Machine-learning estimates for known or invented materials:

I4/mmm Pr2O2Te(102) contacted by P6_3/mmc Re(0001) | ML-r²SCAN+rVV10 with HSE06 band edges (remark: this method failed a lab check; 4f levels left out) | Φ_Bn: 1.0 eV
Pmc2_1 AlGaN2(010) [wurtzite (10-10)] contacted by Fm-3m Ag(110), coincidence cell 3 | ML-r²SCAN+rVV10 with HSE06 band edges (remark: this method failed a lab check) | Φ_Bn: 2.3 eV
Fd-3m Gd2Sn2O7(110) contacted by Fm-3m Pd(111) | ML-r²SCAN+rVV10 with HSE06 band edges (remark: this method failed a lab check; 4f levels left out) | Φ_Bn: 2.0 eV
P4_2/mnm ZnF2(100) contacted by P4_132 Ta3Al2C(100) | ML-r²SCAN+rVV10 with HSE06 band edges (remark: this method failed a lab check) | Φ_Bn: 1.1 eV
Cm B4C(010) contacted by Im-3m Fe(100) | ML-r²SCAN+rVV10 with HSE06 band edges (remark: this method failed a lab check) | Φ_Bn: 2.3 eV
F-43m ScAuSn(110) contacted by Pmmn RuB2(110) | ML-r²SCAN+rVV10 with HSE06 band edges (remark: this method failed a lab check) | Φ_Bn: 0.1 eV
Fm-3m NdN(100) contacted by Pnma NiSi(001) | ML-r²SCAN+rVV10 with HSE06 band edges (remark: this method failed a lab check; 4f levels left out) | Φ_Bn: -0.5 eV
R3m MoS2(0001) contacted by P6_3/mmc Ti(0001) | ML-r²SCAN+rVV10 with HSE06 band edges (remark: this method failed a lab check) | Φ_Bn: 0.7 eV
I-42m Zr3GeO8(101) contacted by Pm-3n V3Sn(100) | ML-r²SCAN+rVV10 with HSE06 band edges (remark: this method failed a lab check) | Φ_Bn: 1.3 eV
R-3m B(01-12) contacted by Fm-3m TiN(100) | ML-r²SCAN+rVV10 with HSE06 band edges (remark: this method failed a lab check) | Φ_Bn: 1.5 eV
Cmce Ba2PdF6(100) contacted by P-6m2 ZrTe(10-10) | ML-r²SCAN+rVV10 with HSE06 band edges (remark: this method failed a lab check) | Φ_Bn: 1.2 eV
Pm-3n Nb3Ge(110) on P-3m1 MgCl2(0001) | ML-r²SCAN+rVV10 with HSE06 band edges (remark: this method failed a lab check) | Φ_Bn: 1.0 eV
P4/mmm TaRu(110) on P3121 AlPO4(10-10) | ML-r²SCAN+rVV10 with HSE06 band edges (remark: this method failed a lab check) | Φ_Bn: 1.1 eV
R-3m RbLaO2(10-14) contacted by Fm-3m Ac(100) | ML-r²SCAN+rVV10 with HSE06 band edges (remark: this method failed a lab check) | Φ_Bn: 0.6 eV
Fm-3m HoTe(100) on R-3m KErS2(0001), fit 2 | ML-r²SCAN+rVV10 with HSE06 band edges (remark: this method failed a lab check; 4f levels left out) | Φ_Bn: 2.9 eV
Im-3m Nb(100) on R-3m LaCuO2(01-12) | ML-r²SCAN+rVV10 with HSE06 band edges (remark: this method failed a lab check) | Φ_Bn: 1.1 eV